Rough figures, taken from calculations and perturbed at random

The N_i-N_i associate in monoclinic HfO2 was studied in approximate DFT-HSE06 (remark: the host may rearrange around N_i–N_i(-4); N_i–N_i(-4) may not be converged; N_i(-3) can rearrange into a lower defect; the host may rearrange around N_i(-3); N_i can rearrange into a lower defect), where its binding energy E_b ((N_i–N_i)^{4-} from N_i^{3-} + N_i^{1-}, isolated defects minus complex) equals 1.38 eV. Within approximate DFT-HSE06, the Ca_Al-Zr_Al associate in α-Al2O3 is found to have a binding energy E_b ((Ca_Al–Zr_Al)^{2+} from Ca_Al^{1+} + Zr_Al^{1+}, isolated defects minus complex) of -0.24 eV. The Ta_Hf-V_Zr associate in HfZrO4 (Pc) (an ordered alloy) was studied in approximate DFT-HSE06 (remark: Ta_Hf–v_Zr can rearrange into a lower defect; v_Zr can rearrange into a lower defect), where its binding energy E_b (Fermi level in the middle of the gap, isolated defects minus complex) equals 0.82 eV. Al on Zr's site next to C on O's site in monoclinic ZrO2 (P21/c) was studied in approximate DFT-HSE06 (remark: the host may rearrange around Al_Zr–C_O(+5); Al_Zr–C_O(+5) may not be converged; C_O(+6) may not be converged), where its binding energy E_b ((Al_Zr–C_O)^{5+} from Al_Zr^{1-} + C_O^{6+}, isolated defects minus complex) equals 3.03 eV. Within approximate DFT-HSE06, the Hf_Si-V_N associate in β-Si3N4 is found to have a binding energy E_b ((Hf_Si–V_N)^{3+} from Hf_Si^{0} + V_N^{3+}, isolated defects minus complex) of 0.87 eV. The Al_Ti-F_O associate in rutile TiO2 was studied in approximate DFT-HSE06 (remark: sensitive to the host's soft mode), where its binding energy E_b (neutral pair from neutral constituents, isolated defects minus complex) equals 3.06 eV. Within approximate DFT-HSE06, the As_N-Mg_Ga associate in hexagonal GaN (remark: As_N–Mg_Ga can rearrange into a lower defect) is found to have a binding energy E_b ((As_N–Mg_Ga)^{1-} from As_N^{0} + Mg_Ga^{1-}, isolated defects minus complex) of -0.3 eV. Within approximate DFT-HSE06, Cl on O's site next to Ti on Ga's site in beta-Ga2O3 (C2/m) is found to have a binding energy E_b ((Cl_O–Ti_Ga)^{2+} from Cl_O^{1+} + Ti_Ga^{1+}, isolated defects minus complex) of -0.87 eV. The Hf_In-Si_Ga associate in InGaZnO4 (P2/m) (an ordered alloy) was studied in approximate DFT-HSE06, where its binding energy E_b ((Hf_In–Si_Ga)^{2+} from Hf_In^{1+} + Si_Ga^{1+}, isolated defects minus complex) equals 0.33 eV. Within approximate DFT-HSE06, S on C's site next to interstitial C in C (Fd-3m) is found to have a binding energy E_b ((S_C–C_i)^{2+} from S_C^{2+} + C_i^{0}, isolated defects minus complex) of 1.04 eV. The Be_Si-O_i associate in 4H-SiC (P6_3mc) was studied in approximate DFT-HSE06 (remark: Be_Si–O_i can rearrange into a lower defect), where its binding energy E_b ((Be_Si–O_i)^{0} from Be_Si^{1-} + O_i^{1+}, isolated defects minus complex) equals 2.82 eV. The Al_Zn-H_i associate in zincblende ZnS (F-43m) was studied in approximate DFT-HSE06, where its binding energy E_b ((Al_Zn–H_i)^{0} from Al_Zn^{1+} + H_i^{1-}, isolated defects minus complex) equals 0.82 eV. The O_N-H_i associate in h-BN was studied in approximate DFT-HSE06, where its binding energy E_b (neutral pair from neutral constituents, isolated defects minus complex) equals 4.76 eV. The N_S-H_i associate in 2H-MoS2 was studied in approximate DFT-HSE06, where its binding energy E_b (neutral pair from neutral constituents, isolated defects minus complex) equals 2.84 eV. Within approximate DFT-HSE06, B on Ga's site next to O on As's site in zinc-blende GaAs (F-43m) (remark: B_Ga–O_As(-3) has rearranged away from the named sites; the host may rearrange around O_As(-1)) is found to have a binding energy E_b ((B_Ga–O_As)^{3-} from B_Ga^{0} + O_As^{1-} + 2 e⁻, isolated defects minus complex) of 0.97 eV. The N_Si-C_i associate in c-Si was studied in approximate DFT-HSE06, where its binding energy E_b ((N_Si–C_i)^{1+} from N_Si^{1+} + C_i^{0}, isolated defects minus complex) equals 3.35 eV. The As_Ge-As_Ge associate in diamond-cubic Ge was studied in approximate DFT-HSE06, where its binding energy E_b (Fermi level at the valence band maximum, isolated defects minus complex) equals -0.55 eV. The N_O-Zr_La associate in A-type La2O3 was studied in approximate DFT-HSE06 (remark: the host may rearrange around N_O–Zr_La(+6); N_O–Zr_La(+6) may not be converged; the host may rearrange around N_O(+5); N_O(+5) may not be converged), where its binding energy E_b ((N_O–Zr_La)^{6+} from N_O^{5+} + Zr_La^{1+}, isolated defects minus complex) equals -0.03 eV.